Approximate values: calculated results with some random noise added.

According to approximate HSE06 hybrid DFT, the ΔE vs. main interface site (As site, In0.5Al0.5As atomic layer 1) for the N-for-As or N-for-P substitution at the heterointerface of In0.5Al0.5As on (001)-oriented InP (incorporated dose: 1.43x10^14 at/cm2) equals about 0.1 eV.
The short answer is that the approximate r2SCAN meta-GGA energy on the substitutional site in the fifth atomic layer of Si relative to the main interface site for an interfacial C_Ge or C_Si defect in the Si0.5Ge0.5/Si(110) heterostructure (incorporated dose: 1.19x10^14 at/cm2) (remark: the alloy is an ordered stand-in) is about 0.08 eV.
Turning to Ge on (001)-oriented Si0.25Ge0.75 with Mg occupying Ge or Si lattice sites at the interface (incorporated dose: 1.59x10^14 at/cm2) (remark: the alloy is an ordered stand-in), the approximate r2SCAN meta-GGA energy on the substitutional site in the interior of Ge relative to the main interface site amounts to -0.02 eV.
With exchange and correlation described by approximate r2SCAN meta-GGA, the energy on the substitutional site in the interior of Si relative to the main interface site for an interfacial Se_Ge or Se_Si defect in the Si0.5Ge0.5/Si(001) heterostructure (incorporated dose: 1.69x10^14 at/cm2) (remark: the alloy is an ordered stand-in) is about -0.01 eV.
Approximate r2SCAN meta-GGA puts the energy difference ΔE for Si-site substitution in the first Si atomic layer, measured from the main interface site for an interfacial Pb_Ge or Pb_Si defect in the Si0.5Ge0.5/Si(110) heterostructure (incorporated dose: 1.19x10^14 at/cm2) (remark: the alloy is an ordered stand-in) at about 0.0 eV.
Evaluating the energy on the substitutional site in the interior of Si relative to the main interface site for an interfacial S_Ge or S_Si defect in the Ge/Si(001) heterostructure (incorporated dose: 1.69x10^14 at/cm2) with approximate HSE06 hybrid DFT gives about 0.0 eV.
This section concerns GaP on Si(001) with Tl incorporated on Si sites at the interface (incorporated dose: 1.69x10^14 at/cm2), whose energy on the substitutional site in the interior of Si relative to the main interface site in approximate HSE06 hybrid DFT is 0.74 eV.
The table lists the approximate r2SCAN meta-GGA energy difference ΔE for Si-site substitution in the first Si atomic layer, measured from the main interface site for C substituting for Ge or Si at the Si/Si0.75Ge0.25(001) interface (incorporated dose: 1.66x10^14 at/cm2) (remark: the alloy is an ordered stand-in) as 0.0 eV.
In the case of Br as an interstitial at the interface of Si0.5Ge0.5 on Ge(001) (1.55×10¹⁴ per cm²) (remark: the alloy is an ordered stand-in), the energy difference, bulk interstitial in Si0.5Ge0.5 minus principal interface site from approximate r2SCAN meta-GGA is about 0.05 eV.
For Ge in place of Al or Ga at the interface of AlAs on GaAs(001) (1.56×10¹⁴ per cm²), we find the approximate r2SCAN meta-GGA energy change on moving the impurity from the main interface site to the gallium site in the eighth atomic layer of GaAs to be 0.01 eV.
Question: For Ge_Al, Ge_Ga or Ge_In at the In0.5Al0.5As/In0.5Ga0.5As(001) interface (incorporated dose: 1.44x10^14 at/cm2), what is the dopant energy on the In sublattice deep inside In0.5Al0.5As, relative to the primary interface site in approximate HSE06 hybrid DFT? Answer: about 0.16 eV.
The value we adopt for the approximate r2SCAN meta-GGA dopant energy on the Si sublattice deep inside Si0.5Ge0.5, relative to the primary interface site of an interfacial Sn_Ge or Sn_Si defect in the Si0.5Ge0.5/Si(001) heterostructure (incorporated dose: 1.69x10^14 at/cm2) (remark: the alloy is an ordered stand-in) is 0.0 eV.
